ML-r²SCAN+rVV10 gives a-Ga$_{0.53}$Te$_{0.47}$ (remark: a learned potential made the glass) a Young modulus of 41.4 GPa.
ML-r²SCAN+rVV10 predicts that a-Si$_{0.49}$Al$_{0.34}$La$_{0.17}$O$_{1.75}$ (remark: a learned potential made the glass) has a Young modulus of 82 GPa.
ML-r²SCAN+rVV10 predicts that a-Ba$_{0.71}$Al$_{0.16}$Hf$_{0.13}$O$_{1.21}$ (remark: a learned potential made the glass) has a Young modulus of 49.7 GPa.
ML-r²SCAN+rVV10 gives amorphous Si62Zr38 oxide (remark: a learned potential made the glass) a Young modulus of 76 GPa.
ML-r²SCAN+rVV10 predicts that amorphous lanthanum hafnium zirconium oxynitride (La$_{0.46}$Hf$_{0.43}$Zr$_{0.11}$O$_{0.725}$N$_{0.697}$) (remark: a learned potential made the glass) has a Young modulus of 103 GPa.
ML-r²SCAN+rVV10 gives a-La$_{0.32}$Al$_{0.28}$Hf$_{0.22}$Mg$_{0.18}$O$_{1.52}$ (remark: a learned potential made the glass) a Young modulus of 109 GPa.
ML-r²SCAN+rVV10 predicts that a-Ti$_{0.41}$La$_{0.38}$Ta$_{0.21}$O$_{1.92}$ (remark: a learned potential made the glass) has a Young modulus of 95 GPa.
ML-r²SCAN gives Co$_{0.68}$Ti$_{0.14}$B$_{0.11}$W$_{0.07}$ amorphous alloy (remark: a learned potential made the glass; the modulus is about 15% above a fully relaxed glass's) a Young modulus of 168 GPa.
ML-r²SCAN+rVV10 gives amorphous silicon boron zirconium oxynitride (Si$_{0.71}$B$_{0.2}$Zr$_{0.09}$O$_{1.01}$N$_{0.593}$) (remark: a learned potential made the glass) a Young modulus of 110 GPa.
ML-r²SCAN+rVV10 predicts that amorphous La67Sr21Al12 oxynitride with 49% N (remark: a learned potential made the glass) has a Young modulus of 65 GPa.
ML-r²SCAN+rVV10 gives a-Ta$_{0.85}$Mg$_{0.15}$O$_{x}$ (remark: a learned potential made the glass) a Young modulus of 96 GPa.
ML-r²SCAN+rVV10 gives a-SiGeTiO$_{x}$ (Si:Ge:Ti = 70:26:4) (remark: a learned potential made the glass) a Young modulus of 59 GPa.
ML-r²SCAN+rVV10 predicts that a-As$_{0.4}$S$_{0.25}$Sn$_{0.2}$Te$_{0.15}$ (remark: a learned potential made the glass) has a Young modulus of 25.1 GPa.
ML-r²SCAN+rVV10 predicts that amorphous Al61Li39 oxide (remark: a learned potential made the glass) has a Young modulus of 114 GPa.
ML-r²SCAN+rVV10 gives a-Al$_{0.52}$Si$_{0.26}$Ge$_{0.22}$O$_{1.74}$ (remark: a learned potential made the glass) a Young modulus of 97 GPa.
ML-r²SCAN+rVV10 gives a-La$_{0.65}$Hf$_{0.21}$Zr$_{0.14}$O$_{1.68}$ (remark: a learned potential made the glass) a Young modulus of 95 GPa.
ML-r²SCAN+rVV10 gives a-Nb$_{0.54}$Ga$_{0.31}$Te$_{0.15}$O$_{2.12}$ (remark: a learned potential made the glass) a Young modulus of 68 GPa.
ML-r²SCAN+rVV10 gives a-B$_{0.47}$As$_{0.31}$Ba$_{0.18}$Sb$_{0.04}$ (remark: a learned potential made the glass) a Young modulus of 50.1 GPa.
ML-r²SCAN+rVV10 gives amorphous Sb34Te58Ga8 (remark: a learned potential made the glass) a Young modulus of 21.7 GPa.
ML-r²SCAN+rVV10 predicts that a-GaAlYO$_{x}$ (Ga:Al:Y = 43:31:26) (remark: a learned potential made the glass) has a Young modulus of 117 GPa.
ML-r²SCAN gives Co$_{0.57}$Ni$_{0.34}$Zr$_{0.09}$ amorphous alloy (remark: a learned potential made the glass; the modulus is about 15% above a fully relaxed glass's) a Young modulus of 142 GPa.
ML-r²SCAN+rVV10 predicts that a-Sr$_{0.29}$Ga$_{0.26}$Se$_{0.24}$Zr$_{0.21}$ (remark: a learned potential made the glass) has a Young modulus of 47.4 GPa.
ML-r²SCAN+rVV10 predicts that amorphous La50Co38Ta12 oxide (remark: a learned potential made the glass) has a Young modulus of 83 GPa.
ML-r²SCAN+rVV10 predicts that a-Te$_{0.87}$In$_{0.09}$Ga$_{0.04}$ (remark: a learned potential made the glass) has a Young modulus of 20.7 GPa.